Machine-learning estimates, not calculations

ZrSi(010) with a Cr(111) overlayer by ML-r²SCAN+rVV10 -> interfacial work of separation 3.08 J/m2
Zr2Si(211) with a Ru(10-10) overlayer by ML-r²SCAN+rVV10 -> interfacial work of separation 5.16 J/m2
LiPb(10-11) with a CaAg(010) overlayer by ML-r²SCAN+rVV10 -> interfacial work of separation 1.23 J/m2
Pm-3m TbHg(110) on P6/mmm LaCu2(10-11) by ML-r²SCAN+rVV10 -> interfacial work of separation 2.08 J/m2
Lu2Ti2O7(110) with a BaSnO3(110) overlayer by ML-r²SCAN+rVV10 -> interfacial work of separation 1.53 J/m2
SnSe(111) [Cmcm] with a TiSe2(0001) overlayer by ML-r²SCAN+rVV10 (remark: this method failed a lab check: work of separation) -> interfacial work of separation 0.35 J/m2
Mg2NF(100) with a tetragonal PbTiO3(100) overlayer by ML-r²SCAN+rVV10 -> interfacial work of separation 1.84 J/m2
rhombohedral InSe(0001) with a TlSe(100) overlayer by ML-r²SCAN+rVV10 -> interfacial work of separation 0.25 J/m2